Machine-learning estimates, not calculations

Crystal; Functional; Remark; W_sep [J m⁻²]
LaS(100)/TaC(100) stack; ML-predicted r2SCAN+rVV10; -; 1.28
C2/m Pt3Si(10-1) on F-43m ScPdSb(110); ML-predicted r2SCAN+rVV10; this method failed a lab check: work of separation; 2.59
TiO₂(101) [I4₁/amd]/GdTaO₄(001) stack; ML-predicted r2SCAN+rVV10; -; 1.22
NbPd₃(112)/LiGa(111) stack; ML-predicted r2SCAN+rVV10; -; 2.13
PtSb(101̄0)/Cu₃Sn(021) stack; ML-predicted r2SCAN+rVV10; -; 1.75
TmTl(110)/GeSb₂Te₄(0001) stack; ML-predicted r2SCAN+rVV10; this method failed a lab check: work of separation; 1.23
RhTe(101̄0)/Sc₅Si₃(101̄0) stack; ML-predicted r2SCAN+rVV10; -; 2.49
W₂B(001)/NbAs(001) stack; ML-predicted r2SCAN+rVV10; -; 5.18
Hf₅Te₄(110)/TlCl(100) stack; ML-predicted r2SCAN+rVV10; this method failed a lab check: work of separation; 0.34
P63/mmc RhTe(10-10) on P4132 Mo3Al2C(110); ML-predicted r2SCAN+rVV10; -; 2.52
PdCoO₂(011̄5)/PdGa(100) stack; ML-predicted r2SCAN+rVV10; -; 2.46
cubic GeTe(111)/Ag₂BaSnSe₄(010) stack; ML-predicted r2SCAN+rVV10; -; 0.47